ML-hybrid DFT (HSE06) gives Ba2Ca2I3Br3Cl2 [P-4m2] an estimated bandgap of 5.07 eV.
ML-r²SCAN with HSE06 band edges gives TaS2 on AlSb(001) (remark: this method failed a lab check) an n-type Schottky barrier height of 0.96 eV.
ML-DFT (r2SCAN) predicts that the double perovskite NbInSr2O6(112) surface [P2_1/c, monoclinic] has an IP of 6.12 eV.
ML-PBEsol+U gives Lu2GeI2 [R-3m, rhombohedral] a total (electronic + ionic) dielectric constant of 22.0.
ML-DFT (r2SCAN) predicts that the Ir3AsS7(11-20) surface [R3, rhombohedral] has a r²SCAN adsorption energy of CO of -2.26 eV.
ML-r²SCAN+rVV10 predicts that CaTiO3(001) (orthorhombic perovskite structure) covered by Cu(111) (remark: this method failed a lab check) has a work of separation (WoS) of 0.93 J/m2.
ML-r²SCAN+rVV10 with HSE06 band edges predicts that SrTiN2(001) with a CoSn2(110) overlayer (remark: this method failed a lab check) has an n-type Schottky barrier height of 0.50 eV.
ML-DFT (r2SCAN) gives Sn-doped Pd at 400 K a free energy of grain boundary segregation of -0.28 eV.
ML-DFT (r2SCAN) predicts that the neutral point defect Va_Li in LiKTe [P4/nmm, tetragonal] (Li-rich) has a formation energy of 2.83 eV.
ML-r²SCAN with HSE06 band edges predicts that a ZrPt3/AlP(001) Schottky contact (remark: this method failed a lab check) has an n-type Schottky barrier height of 0.72 eV.
ML-r²SCAN with HSE06 band edges predicts that the point defect K_Ba in BaGeF6 [R-3m, rhombohedral] (remark: further charges may be stable) has a (1-/0) acceptor level above the valence band of 1.96 eV.
ML-DFT (r2SCAN) predicts that Rh2Fe2Ge [P4/mbm, tetragonal] has a bulk elastic modulus of 195 GPa.